A fitted model's guesses for possibly hypothetical materials (not calculations).

At the ML-DFT (r2SCAN) level, CaO2 (space group C2/c, #15) (at 300 K) shows a 100 × τ_4ph⁻¹/τ_total⁻¹ for heat-carrying modes of 11.6.
According to ML-r2SCAN+U, ZrV4RuO12 (space group P4_2/mnm, #136) has a resistivity scaling figure of merit ρλ for the best axis of 64.3 ×10⁻¹⁶ Ω m².
According to ML-hybrid DFT (HSE06), Bi3SCl7 (space group P3m1) has a predicted E_g^dir of 3.57 eV.
At the ML-DFT (r2SCAN) level, Rh5NiIn6 (space group P2/m, #10) shows a real part of the relative permittivity at 633 nm of -1.1.
At the ML-DFT (r2SCAN) level, V6AuCo (space group Pm-3, #200) shows an rms electron group velocity at E_F of 1.61 ×10⁵ m/s.
According to ML-r2SCAN+rVV10 and r2SCAN, SiAsTe3 (space group R-3) has a conduction-band Fröhlich electron–phonon coupling constant of 0.40.
At the ML-DFT (r2SCAN) level, Ba2InNi4As3 (space group P-4m2, #115) shows a resistivity scaling figure of merit ρλ for the best axis of 11.7 ×10⁻¹⁶ Ω m².
According to ML-r2SCAN+rVV10, Ag2MgSnS4 (space group I-4, #82) has a zero-point vibrational energy of 35.0 meV atom⁻¹.